| Compound | Space group | Case | Method | Work function [eV] |
|---|---|---|---|---|
| Al5 Li2 Rh3 | I4/mmm, tetragonal | (1 0 9) facet | ML-r²SCAN | 4.13 |